Machine-learning estimates, not calculations

wurtzite AlN in P63mc, Cr at an interstitial site paired with one Na atom in an interstitial position at nearest-neighbour distance
functional: estimated HSE06
remark: shallow levels aren't counted
thermodynamic +1/0 level above the valence band: 4.75 eV

Al2O3 in R-3c, Sr_Al–V_Al pair [-4], corundum
functional: estimated r2SCAN
migration barrier: 2.75 eV

TiO2 in P42/mnm, W interstitial in charge state +4, rutile
functional: ML-predicted r2SCAN
migration barrier: 1.63 eV

monoclinic HfO2 in P21/c, single N interstitial and a single Lu atom replacing Hf on neighbouring sites
functional: ML-HSE06
pair binding energy (Lu_Hf(-1) + N_i(-1) → Lu_Hf–N_i(-2)): -0.07 eV

diamond cubic Si in Fd-3m, Sn on Si's site next to interstitial vanadium (V, which isn't a vacancy)
functional: estimated hybrid DFT (HSE06)
binding energy E$_{b}$ for Sn$_{\mathrm{Si}}^{0}$ + vanadium$_{\mathrm{i}}^{2+}$ -> (Sn$_{\mathrm{Si}}$–vanadium$_{\mathrm{i}}$)$^{2+}$ (energy released on pairing): 0.13 eV

SrTiO3 in I4/mcm, Ni migration by the interstitial mechanism, tetragonal, charge +2
functional: estimated r2SCAN
energy barrier for diffusion (excluding formation): 1.97 eV

4H-SiC in P63mc, complex of an extra, interstitial Cl atom and a F interstitial
functional: ML-predicted HSE06
binding energy in the neutral charge state: 4.37 eV

bulk 2H-WSe2, Mg_W-Ta_W pair
functional: ML-predicted HSE06
remark: shallow levels aren't counted
CBM-referenced depth of ε(-3/-4): 0 eV

rhombohedral LaAlO3, V_Al-Ni_i pair
functional: ML-predicted HSE06
remark: shallow levels aren't counted
transition level above valence band (+3/+1): 0.91 eV

β-Si3N4, complex of silicon at a nitrogen site and an extra, interstitial beryllium atom
functional: surrogate HSE06
remark: shallow levels aren't counted
-1/-3 charge-state transition energy above the VBM: 5.56 eV

zinc-blende SiGe, nearest-neighbor pair of Sn at a Si site and O on the Si site, an ordered alloy
functional: surrogate HSE06
remark: shallow levels aren't counted
-1/-2 ionization level above the VBM: 1.04 eV

quartz-type GeO2, Be_Ge-Na_Ge pair
functional: ML-estimated HSE06
remark: shallow levels aren't counted
E(-2/-3) − E_VBM: 3.73 eV

2H-MoS2, Mg on Mo's site next to Ti on Mo's site
functional: ML-predicted HSE06
remark: shallow levels aren't counted
-2/-3 level relative to the VBM: 1.19 eV

C in Fd-3m, complex of an interstitial K atom and an extra K atom between lattice sites at nearest-neighbour separation
functional: estimated HSE06
energy lowering upon pairing, K_i(+1) + K_i(+1) + 2 e⁻ → K_i–K_i(0): 0.52 eV

fcc Cu, Cu-site Ca with an adjacent Cu vacancy
functional: ML-estimated r2SCAN
activation energy for migration: 0.96 eV

germanium, gold at a germanium site paired with interstitial hydrogen
functional: estimated HSE06
binding energy, neutral complex from neutral partners: 1.47 eV